CsKAg6S4 (P3) by ML-r2SCAN+rVV10 shifted to the HSE06 gap -> n⊥c (λ = 589 nm) 2.70
Br₂F₄Fr₆I₃Pt (No. 164) by ML-r2SCAN+rVV10 shifted to the HSE06 gap -> n⊥c (λ = 589 nm) 1.84
niobium oxytrichloride (No. 113) by ML-r2SCAN+rVV10 shifted to the HSE06 gap -> n⊥c (λ = 589 nm) 2.12
CsF₆SnTl (No. 149) by ML-r2SCAN shifted to the HSE06 gap -> n⊥c (λ = 589 nm) 1.51
Se₂SnSr (No. 166) by ML-r2SCAN+rVV10 shifted to the HSE06 gap -> n⊥c (λ = 589 nm) 3.46
F₂OSeSm₂ (No. 166) by ML-r2SCAN shifted to the HSE06 gap -> n⊥c (λ = 589 nm) 2.18
Cl₂₉O₂₀Pb₁₂Ta₉ (No. 87) by ML-r2SCAN shifted to the HSE06 gap -> n⊥c (λ = 589 nm) 2.15
boron sulfide (No. 148) by ML-r2SCAN shifted to the HSE06 gap -> n⊥c (λ = 589 nm) 2.66
Na3In3ZrO8 (R-3m) by ML-r2SCAN shifted to the HSE06 gap -> n⊥c (λ = 589 nm) 1.94
IrO₆Sr₂Ta (No. 194) by ML-r2SCAN shifted to the HSE06 gap -> n⊥c (λ = 589 nm) 2.29
Ca₄O₉Ta₂ (No. 176) by ML-r2SCAN shifted to the HSE06 gap -> n⊥c (λ = 589 nm) 1.92
TbH2Br (R-3m) by ML-r2SCAN+rVV10 shifted to the HSE06 gap -> n⊥c (λ = 589 nm) 2.46
F₇Rb₃W (No. 127) by ML-r2SCAN shifted to the HSE06 gap -> n⊥c (λ = 589 nm) 1.54
LaNbO₆Zn₂ (No. 146) by ML-r2SCAN shifted to the HSE06 gap -> n⊥c (λ = 589 nm) 2.16
BiCaI₆Rb (No. 160) by ML-r2SCAN shifted to the HSE06 gap with spin–orbit coupling -> n⊥c (λ = 589 nm) 2.51
lithium fluoride (No. 186) by ML-r2SCAN+rVV10 shifted to the HSE06 gap -> n⊥c (λ = 589 nm) 1.37
ZnPdO3 (R-3) by ML-r2SCAN shifted to the HSE06 gap -> n⊥c (λ = 589 nm) 3.05
Br₆CuNb (No. 163) by ML-r2SCAN shifted to the HSE06 gap -> n⊥c (λ = 589 nm) 3.16
Ba₄MoO₁₂Sn₃ (No. 139) by ML-r2SCAN+U shifted to the HSE06 gap -> n⊥c (λ = 589 nm) 2.13
Ba₈Ca₄O₁₈Pd₃ (No. 93) by ML-r2SCAN shifted to the HSE06 gap -> n⊥c (λ = 589 nm) 2.16
Zr4GaSb3RuPt2 (I-42d) by ML-r2SCAN shifted to the HSE06 gap -> n⊥c (λ = 589 nm) 5.43
KSb(PO4)2 (P-3) by ML-r2SCAN shifted to the HSE06 gap -> n⊥c (λ = 589 nm) 1.64
FeMoO₆Y (No. 163) by ML-r2SCAN+U shifted to the HSE06 gap -> n⊥c (λ = 589 nm) 2.48
Na2RhAgBr6 (R3) by ML-r2SCAN+rVV10 shifted to the HSE06 gap -> n⊥c (λ = 589 nm) 2.43
Ca₅Cu₂O₈ (No. 139) by ML-r2SCAN shifted to the HSE06 gap -> n⊥c (λ = 589 nm) 2.37
NaNdS₂ (No. 166) by ML-r2SCAN+rVV10 shifted to the HSE06 gap -> n⊥c (λ = 589 nm) 2.41
Ca₅Cu₆RbS₁₁Y (No. 121) by ML-r2SCAN shifted to the HSE06 gap -> n⊥c (λ = 589 nm) 2.57
barium oxychloride (No. 186) by ML-r2SCAN+rVV10 shifted to the HSE06 gap -> n⊥c (λ = 589 nm) 1.76
KVF4 (P42/nmc) by ML-r2SCAN+U+rVV10 shifted to the HSE06 gap -> n⊥c (λ = 589 nm) 1.51
BrCs₃O₇Sn₂ (No. 194) by ML-r2SCAN shifted to the HSE06 gap -> n⊥c (λ = 589 nm) 1.73
CeSn3Ge2O8 (I41/a) by ML-r2SCAN+U shifted to the HSE06 gap -> n⊥c (λ = 589 nm) 2.35
CuErOSe (No. 129) by ML-r2SCAN shifted to the HSE06 gap -> n⊥c (λ = 589 nm) 2.84